Estimates for ideal, clean interfaces

1. Nb₅Se₄(110) grown on NbP(001): estimated r2SCAN+rVV10 work of separation 2.84 J/m²